Properties predicted by machine learning for known or invented materials.

[ML-r²SCAN] Na2PtIr2S6 [C2/m, monoclinic]: vibrational free energy (1000 K) = -324 meV/atom
[ML-r²SCAN] LaY2Mn3Bi6 [Immm, orthorhombic]: vibrational free energy (1000 K) = -534 meV/atom
[ML-r2SCAN+rVV10] RbLaSe2 [R-3m, rhombohedral]: vibrational free energy (1000 K) = -505 meV/atom
[ML-r2SCAN+rVV10] Rb4Cu2SbAs [Amm2]: vibrational free energy (1000 K) = -560 meV/atom
[ML-r2SCAN+rVV10] Ba2CaSe3 [Fddd, orthorhombic]: vibrational free energy (1000 K) = -488 meV/atom
[ML-r²SCAN] Rh2VAl [I4/mmm, tetragonal]: vibrational free energy (1000 K) = -330 meV/atom
[ML-r²SCAN] Na2InGaSn4 [I-42d, tetragonal]: vibrational free energy (1000 K) = -509 meV/atom
[ML-r²SCAN] BiAg3S3 [R-3, rhombohedral]: vibrational free energy (1000 K) = -511 meV/atom
[ML-r2SCAN+U+rVV10] CoZn5O12 [C2/m, monoclinic]: vibrational free energy (1000 K) = -199 meV/atom
[ML-r²SCAN] Mn2YAl [Pmmm, orthorhombic]: vibrational free energy (1000 K) = -375 meV/atom
[ML-r²SCAN] BaPtTeO6 [P312, trigonal]: vibrational free energy (1000 K) = -225 meV/atom
[ML-r²SCAN] Y2ScAlO6 [P21/c, monoclinic]: vibrational free energy (1000 K) = -191 meV/atom
[ML-r²SCAN] Ba8ScIn3O14 [P21, monoclinic]: vibrational free energy (1000 K) = -340 meV/atom
[ML-r2SCAN+U] TlTcF6 [R-3m, rhombohedral]: vibrational free energy (1000 K) = -378 meV/atom
[ML-r2SCAN+U] MnO2 [P21/c]: vibrational free energy (1000 K) = -136 meV/atom
[ML-r2SCAN+U] BaMoSbO6 [P-31c, trigonal]: vibrational free energy (1000 K) = -241 meV/atom